Approximate values from a learned model for possibly hypothetical materials.

Q: What does ML-r²SCAN give for CdTe(001) covered by ScPt?
A: The γ_int is 0.29 J m-2.

Q: What does ML-r²SCAN give for MgPt2Si2C (I4/mmm)?
A: The shear modulus μ is 57 GPa.

Task: estimate the ML-r²SCAN result for BeCdSi2Sb4 (I-4).
Answer: isotope-pure κph at T = 300 K, averaged over directions (BTE, r2SCAN) 15.2 W/(m·K)

Q: What does ML-r²SCAN+rVV10 with HSE06 band edges give for Cmc21 Bi2GeO5(110) on Pm-3m Ca3PN(100), fit 3?
A: The Ev(film) - Ev(substrate) is -3.07 eV.